Learned estimates of DFT results (not first-principles results).

With ML-r2SCAN+rVV10 with HSE06 band edges, we obtain for monolayer HfS2 on In(101) (remark: this method failed a lab check) a Schottky barrier height for electrons of 0.24 eV.
With ML-r2SCAN+rVV10 with HSE06 band edges, we obtain for the Pb(110)/single-layer PtTe2 contact (remark: this method failed a lab check) a Schottky barrier height for electrons of 0.63 eV.